Estimated by a model fitted to DFT

crystal, functional, remark, work of interfacial separation [J/m^2]
PuBr3-type DyCl₃(001) with a cubic La(100) overlayer, surrogate r²SCAN+rVV10, this method failed a lab check: work of separation, 1.4